ML estimates for real and hypothetical materials:

an ML model of a learned potential run on amorphous Si26Ge8Se66 finished: density ρ = 3.20 g/cm³